Estimated by a model fitted to DFT

Task: estimate the surrogate r2SCAN result for O substituting F and migrating via a F vacancy [+2] in YF3 (orthorhombic).
Answer: migration energy 0.55 eV

Task: estimate the estimated HSE06 result for Zr_int(+2) in 4H-SiC.
Answer: migration barrier 2.44 eV